Learned estimates of DFT results for possibly hypothetical materials (not calculations)

formula & symmetry & functional & unscreened plasma energy of free electrons [eV] \\
\hline
tetragonal Mg2Sc5Zn2Au & P4/mmm & ML-r2SCAN & 2.7 \\
Mg11AlBi2Rh6 & C2/c & ML-r2SCAN & 3.0 \\